ML-HSE gives PbSnBr2 [R-3m, #166] a predicted Eg (direct) of 1.14 eV.
ML-r²SCAN+rVV10 gives KMgBiCl6 [P-31c, #163] a cohesive energy including spin-orbit coupling of 3.11 eV/atom.
ML-r²SCAN gives La9YGa21Cu8 [Cmmm] an imaginary part of the interband dielectric function at 1.25 eV of 33.6.
ML-r²SCAN gives WB glass (atomic ratio W:B = 57:43) (remark: a learned potential made the glass) an avg. bond length of 2.557 Å.
ML-r²SCAN gives RbNbO(SeO4)2 [P2_12_12_1, #19] a predicted ∂Eg/∂(ln V) of -0.35 eV.
ML-r²SCAN gives Hf3Mn2Ag [P4/mmm, #123] an αs (opaque sample) of 44.5 %.
ML-r²SCAN gives Ho2HfS5 [Pnma, #62] (at T = 300 K) a percentage share of four-phonon interactions in the scattering of heat-conducting phonons of 3.38.
ML-r²SCAN predicts that Np2PuTe6 [Immm] has an atomization energy per atom of 4.07 eV/atom.
ML-r²SCAN predicts that ScRuGe [P-62m, #189] has a maximum local magnetic moment of 0.207 μB.
ML-r²SCAN predicts that Rh3PdAu4 [P3, #143] has a reflectance at a wavelength of 650 nm of 70.5 %.
ML-r²SCAN+rVV10 shifted to the HSE06 gap predicts that Zr(NH3)Cl4 [P-1] has a double refraction for 589 nm light of 0.075.
ML-r²SCAN+U gives RbCuO2 [C2/m] (at 300 K) a median speed of heat-carrying phonons of 3.63 km/s.
ML-r²SCAN+rVV10 shifted to the HSE06 gap predicts that CoBi7Br12 [R-3, #148] has a direct-transition absorption onset at α = 1 × 10⁴ cm⁻¹ of 2.12 eV.
ML-r²SCAN with HSE06 band edges predicts that interstitial H in Mg2PN3 [Cmc21] (in the growth that favours it most) (remark: further charges may be stable) has a formation energy at the VBM for charge state +1 of -0.29 eV.
ML-r²SCAN predicts that TaNi6Zn5 [Cmmm, #65] has a L* of 80.4.
ML-r²SCAN predicts that Co8Ir64B [P-31m, #162] has a ρ0 × λ of 9.7 ×10⁻¹⁶ Ω m².
ML-r²SCAN predicts that Ta3NbAl8Ge8 [Pmma, #51] has an atomization energy per atom of 4.70 eV/atom.
ML-r²SCAN gives Ir8H [P-3m1, #164] an absolute value of the spin polarization at EF of 4.8 %.
ML-r²SCAN with HSE06's shift predicts that In–Sn–Hf–O glass (24.3 at.% In, 11.6 at.% Sn, 1.5 at.% Hf and 62.6 at.% O) (remark: a learned potential made the glass; this method failed a lab check) has an index of refraction (n) for 633 nm light of 2.110.
ML-r²SCAN predicts that BaReCoP2 [I-4m2, #119] has a Debye sound velocity vD of 2.86 km/s.
ML-r²SCAN gives SrZn2F6 [P-31m, #162] a sub-bandgap reflectance of 0.0366.
ML-r²SCAN+U gives LiLuO2 [P21/c] (at 300 K) an off-diagonal contribution to lattice thermal conductivity in percent of 6.0.
ML-r²SCAN predicts that ScMn6Ga2Sn4 [P-6m2, #187] has a shear-wave speed cs of 2.70 km/s.
ML-r²SCAN gives Y2MgS [R-3m, #166] a maximum Drude plasma frequency of 3.37 eV.